Learned estimates of DFT results for known or invented materials:

We ran ML-DFT-r2SCAN on Cs2NiH4 (space group I4/mmm) and found that its bulk modulus K is 15.4 GPa.